Estimates, from a fitted model

# ML-estimated bulk modulus [gigapascals]; ML-estimated Debye temperature [kelvin]; ML-estimated mean atomic volume [Å³]
BiIrO3: 180 324 12.6
Na2OsS4: 24 208 22
Fe2MoNa8O9: 57 397 13.2
YbH1.2F0.8: 63 327 12.6
MgO3Pb: 140 407 12.0
O8RbScSi3: 80 535 14.0
As2BaO8Ti: 55 386 14.5
NiH0.1F1.9: 110 458 10.9